Surrogate-model predictions

SrHfO3(001) deposited on K2MgH4(001) by ML-r2SCAN+rVV10 => ideal work of separation 0.44 J/m^2
Tc(0001) deposited on Nb2Se(001) by ML-r2SCAN+rVV10 => ideal work of separation 2.42 J/m^2
film of AgMg(110) on La2SiO5(100) by ML-r2SCAN+rVV10 (remark: this method failed a lab check: a work of adhesion's change between two substrates) => ideal work of separation 0.98 J/m^2
Pm-3n Nb3Sn(100) on P4/nmm CaHCl(001) by ML-r2SCAN+rVV10 (remark: this method failed a lab check: work of separation) => ideal work of separation 0.47 J/m^2
ErMg(110) deposited on La2Hf2O7(110) by ML-r2SCAN+rVV10 (remark: this method failed a lab check: work of separation) => ideal work of separation 1.25 J/m^2
film of Re(0001) on SrF2(110) by ML-r2SCAN+rVV10 (remark: this method failed a lab check: a work of adhesion's change between two substrates) => ideal work of separation 0.43 J/m^2
Ti3AlN(110) deposited on Hf2S(0001) by ML-r2SCAN+rVV10 => ideal work of separation 4.03 J/m^2
film of Ni(111) on O-terminated PtCoO2(0001) by ML-r2SCAN+rVV10 (remark: this method has passed no lab check, and failed one on pairs that react) => ideal work of separation 3.73 J/m^2
FeCo(110) deposited on ThNi2(0001) by ML-r2SCAN+rVV10 => ideal work of separation 4.11 J/m^2
P21/c Co2Al9(001) on I-42d MgGeAs2(001) by ML-r2SCAN+rVV10 (remark: this method failed a lab check: work of separation) => ideal work of separation 2.2 J/m^2
CuGaO2(01-12) deposited on Ba3In2O6(001) by ML-r2SCAN+rVV10 => ideal work of separation 1.06 J/m^2
YGa2(10-11) deposited on ilmenite-type CaSnO3(01-12) by ML-r2SCAN+rVV10 (remark: this method failed a lab check: work of separation) => ideal work of separation 1.75 J/m^2
Ir3Si(110) deposited on CoSn2(110) by ML-r2SCAN+rVV10 => ideal work of separation 3.62 J/m^2
Fm-3m ThN(100) on I4/mcm Co2B(211) by ML-r2SCAN+rVV10 => ideal work of separation 3.34 J/m^2
film of Au(001) on BiOCl(001) by ML-r2SCAN+rVV10 (remark: this method failed a lab check: a work of adhesion's change between two substrates) => ideal work of separation 0.42 J/m^2
Pm-3m Fe4N(110) on Fd-3m La2Zr2O7(110) by ML-r2SCAN+rVV10 (remark: this method failed a lab check: work of separation) => ideal work of separation 1.32 J/m^2
Cu(001) on ScN(001) (rock salt structure) by ML-r2SCAN+rVV10 (remark: this method failed its lab check) => ideal work of separation 1.58 J/m^2
LaS(100) deposited on FePd(101) by ML-r2SCAN+rVV10 => ideal work of separation 1.97 J/m^2